Machine-learning estimates (not calculations):

ML-DFT-r2SCAN run on orthorhombic HfRu6Al5 (#71), (015) face finished: electron work function = 4.49 eV